# Predictions of a model fitted to DFT

[ML-r2SCAN] CsPaNiTeO7 in P-43m: J_s = 0.01 T